Machine-learning estimates for known or invented materials (not simulated directly)

Ge1 S3 (P21/m), point defect Zn_i
functional: an ML model of the study of a defect (r2SCAN+rVV10, against HSE06's band edges)
remark: further charges may be stable
mid-gap defect formation energy in the most favourable chemical-potential limit: 1.6 eV

amorphous Ge11Si16Te50Se23
functional: ML-HSE
remark: a learned potential made the glass
predicted band gap excluding tail states: 1.7 eV

Ag1 H2 N4 P3 (Pna21)
functional: ML-r²SCAN
static k value: 8

Ag2 Nb1 O6 Sb1 (R-3)
functional: ML-HSE
electronic dielectric constant: 5.0

solid solution of carbon in nickel at a temperature of 550 K
functional: ML-r²SCAN
Gibbs energy of GB segregation: -0.8 eV

non-crystalline Ge25.8Sc9.1O65.2
functional: ML-r²SCAN
remark: a learned potential made the glass
energy of formation: -2.4 eV/atom

Cr2 Ir1 Te6 (C2/m), (311) face
functional: an ML model of the study of adsorption in HSE06+D4 (starting from r2SCAN's structures)
ΔE_ads of H (HSE06-D4): -0.2 eV

amorphous Sb37Hf63
functional: ML-r2SCAN+rVV10
remark: a learned potential made the glass
formation energy E_f: -0.4 eV/atom